These calculated values have been blurred a little, so none is exact.

Result for the Se-for-Ge substitution at plane 3, site 5 (2 Ge + 2 Si coordination) in wide sample 7 of the a-Ti₀.₅₀(Si,Ge)0.50-on-Si₀.₅Ge₀.₅ contact, approximate r2SCAN (VASP, relaxed) level, ΔE_seg (bulk reference): -1.86 eV.
Here the ΔE_seg (bulk reference) for substitutional In on Si site 1 of plane 4, with 4 Si nearest neighbors, in sample 2 of an amorphous Mo₀.₃₃Si₀.₆₇ contact to Si is given by approximate HSE06 + SOC as about -0.5 eV.
The ΔE_seg (bulk reference) for Si-site In at the junction of amorphous Ti₀.₅₀Si₀.₅₀ with Si (sample no. 11, layer 2, site no. 4, local environment: 3 Ti, 2 Si), according to approximate r2SCAN (VASP, relaxed, spin orbit: False), is about -1.81 eV.
When Si-site P at the junction of amorphous Ti₀.₅₀Si₀.₅₀ with Si (sample no. 11, layer 1, site no. 3, local environment: 6 Ti, 2 Si) is treated with approximate HSE06 (VASP, unrelaxed, k points: 2, spin: True), the ΔE_seg (bulk reference) is about -1.07 eV.
Method: approximate r2SCAN (VASP, relaxed); property: ΔE_seg (bulk reference); structure: Sn for Si in plane 2 (site 1, with 3 Ge and 1 Si as neighbours) at a contact of amorphous Ti0.50(Si,Ge)0.50 on Si0.5Ge0.5, wide sample 1; value: about -0.02 eV.
The approximate r2SCAN (VASP, relaxed, k points: 6) number for the ΔE_seg (bulk reference) of Ga for Ge in plane 5 (site 3, with 3 Ge and 1 Si as neighbours) at a contact of amorphous Ti0.50(Si,Ge)0.50 on Si0.5Ge0.5, sample 9 is about -0.24 eV.
The approximate r2SCAN (VASP, relaxed) number for the ΔE_seg (bulk reference) of substitutional Ga on Si site 1 of plane 3, with 4 Si nearest neighbors, in sample 1 of an amorphous Ti₀.₃₃Si₀.₆₇ contact to Si is -0.69 eV.
The approximate r2SCAN (Ansatz, unrelaxed) functional places the ΔE_seg (bulk reference) for substitutional P on Si site 1 of plane 1, with 4 Si nearest neighbors, in sample 3 of an amorphous Ti₀.₃₃Si₀.₆₇ contact to Si at about -0.6 eV.
Next is gallium incorporated in the film on the silicon site surrounded by 4 titanium and 3 silicon atoms (site 1) in sample 3 of silicon contacted with amorphous Ti₀.₅₀Si₀.₅₀, where approximate r2SCAN (VASP, relaxed) puts the ΔE_seg (bulk reference) at about -0.9 eV.
In this work, the ΔE_seg (bulk reference) for the Ga-for-Ge substitution at plane 3, site 5 (2 Ge + 2 Si coordination) in wide sample 7 of the a-Ti₀.₅₀(Si,Ge)0.50-on-Si₀.₅Ge₀.₅ contact at the approximate r2SCAN (VASP, relaxed, cells: 2) level is -0.01 eV.
